Output of a DFT surrogate for known or invented materials:

With ML-r2SCAN+rVV10, we obtain for monoclinic Cl₆RbTlZn₂ [C2/c, No. 15] (remark: without LO-TO splitting) a highest-frequency Γ mode without LO–TO splitting of 326 cm-1.
Calculations on As and Ta on each other's sites in Ta4As3 [C2/m] (charge: 0) with ML-r²SCAN yield an antisite pair formation energy (nearby sites) of 4.7 eV.
Calculations on monoclinic Ca₃Mn₃O₂₄Si₆V₄ [C2/c, No. 15] (at a temperature of 300 K) with ML-r2SCAN+U yield a k_L (no isotope scattering) of 3.1 W/m·K.
With ML-r²SCAN, we obtain for monoclinic C₁₆PtTi₁₅ [Cc, No. 9] a modulus of rigidity of 170 GPa.
Calculations on tetragonal Al₂Hf₅In₄Tb [I4̄m2, No. 119] with ML-r²SCAN yield a modulus of rigidity of 55 GPa.
With ML-r2SCAN+U and HSE06, we obtain for Tl2ZnMnF6 [Fm-3m] an ε_inf of 3.1.
With ML-HSE06+SOC, we obtain for Zn0.6875Cd0.3125Se/In0.625Al0.375As on In0.35Ga0.65As(001) (remark: this method failed a lab check) a conduction band offset E_c(second layer) − E_c(first layer) of 0.0 eV.
Calculations on Mg₂SiO₄(101) (Pnma) deposited on BN(100) (F4̄3m) with ML-r2SCAN+rVV10 with HSE06 band edges yield a valence band offset E_v(film) − E_v(substrate) of -2.7 eV.